These calculated values have been blurred a little, so none is exact

formula; case; functional; remark; (+1/0) level measured from the valence band maximum [eV]
monoclinic HfO2; one F atom in an interstitial position in the first coordination shell of Zr at a site normally held by Hf; approximate HSE06; "Zr_Hf–F_i(+1) can rearrange into a lower defect; the host may rearrange around Zr_Hf–F_i(0); Zr_Hf–F_i can rearrange into a lower defect"; 0.44